Output of a DFT surrogate for materials that may not exist:

ML-r²SCAN+rVV10 run on ThIn2GeSe5 in P21/m, Ge and Se on each other's sites, charge: 0 finished: energy to exchange two nearby atoms = 2.0 eV
ML-r²SCAN+rVV10 run on Tc2Mo3W3Se8O8 in P-1, #2, (Tc_W + W_Tc) defect complex, charge: 0 finished: energy to exchange two nearby atoms = 0.3 eV
ML-DFT-r2SCAN run on TiF in Pmma, #51, (F_Ti + Ti_F) defect complex, charge: 0 finished: energy to exchange two nearby atoms = 3.0 eV
ML-DFT-r2SCAN run on DyThSi4 in P6/mmm, #191, (Si_Th + Th_Si) defect complex, charge: 0 finished: energy to exchange two nearby atoms = 3.7 eV
ML-DFT-r2SCAN run on BaZnAsF in P4/nmm, #129, (Ba_Zn + Zn_Ba) defect complex, charge: 0 finished: energy to exchange two nearby atoms = 5.7 eV
ML-DFT-r2SCAN run on Y2Sc2In2O in I4/mmm, #139, (In_Y + Y_In) defect complex, charge: 0 finished: energy to exchange two nearby atoms = 4.5 eV
ML-DFT-r2SCAN run on Al2GeSe in I-42d, #122, (Ge_Se + Se_Ge) defect complex, charge: 0 finished: energy to exchange two nearby atoms = 0.7 eV
ML-DFT-r2SCAN run on CaAc2 in P6_3/mmc, #194, (Ca_Ac + Ac_Ca) defect complex, charge: 0 finished: energy to exchange two nearby atoms = 0.0 eV